Rough figures, taken from calculations and perturbed at random

{"formula": "monoclinic ZrO2", "case": "Hf on Zr's site next to N on O's site", "xc": "approximate HSE06", "equilibrium binding energy at mid-gap [eV]": 0.21}
{"formula": "quartz (SiO2)", "sg": "P3221", "case": "nearest-neighbour configuration of a vacancy on the O sublattice and Ge substituting for Si", "xc": "approximate HSE06", "complex binding energy for total charge 0 [eV]": 1.73}